Neural-network predictions (not first-principles results)

We ran ML-r2SCANh on monoclinic Ta2HfCa2Tl2O10 (No. 14) and found that its cell volume per atom is 14.4 A^3/atom.
We ran ML-r2SCAN+U and HSE06 on tetragonal NbPtFeO6 (No. 102) and found that its magnitude of the hydrostatic piezoelectric coefficient dh is 1.65 pC/N.
When orthorhombic Ga3Mg2Ba (No. 63) is calculated with ML-DFT-r2SCAN, the predicted energy gap including spin-orbit interaction is 0.00 eV.
We ran ML-DFT-r2SCAN on monoclinic Ru2La2Si2B (No. 12) and found that its universal elastic anisotropy (AU) is 1.04.
We ran ML-DFT-r2SCAN on tetragonal IrLa5S4 (No. 139) and found that its absorption cross section per unit volume of a small sphere in water from 400 to 700 nm is 21.0 μm²/μm³.
We ran ML-r2SCAN+rVV10 on monoclinic Hf2KBr9 (No. 13) (for T = 300 K) and found that its lattice thermal conductivity at a crystallite size of 100 nm is 0.330 W m-1 K-1.
We ran ML-DFT-r2SCAN on Sr3La2Mg3ScCu3 (F-43m) and found that its rms band velocity at the Fermi level is 2.71 ×10⁵ m/s.